ML estimates for known or invented materials

## Nb3Sn in P42/n, V_Sn migration, path: the easiest
ML-r2SCAN on a learned potential's paths results
migration barrier: 1.43 eV

## Pb2TiGeO6 in Fm-3m
ML-HSE06 results
predicted bandgap: 3.40 eV